Machine-learning estimates, not calculations

Formula  Functional  Remark  Work of separation W<sub>sep</sub> [J m-2]
α-W(100)/tetragonal ZnP<sub>2</sub>(001)  ML-predicted r2SCAN+rVV10  this method failed a lab check: work of separation  3.27
monoclinic Pt<sub>3</sub>Si(110)/body-centered cubic Nb(111)  ML-predicted r2SCAN+rVV10  -  4.85
monoclinic TaSb<sub>2</sub>(20-1)/monoclinic MoO<sub>2</sub>(10-1)  ML-predicted r2SCAN+rVV10  -  0.88
monoclinic Ni<sub>3</sub>Sn<sub>4</sub>(20-1)/cubic V<sub>3</sub>Sn(110)  ML-predicted r2SCAN+rVV10  -  3.92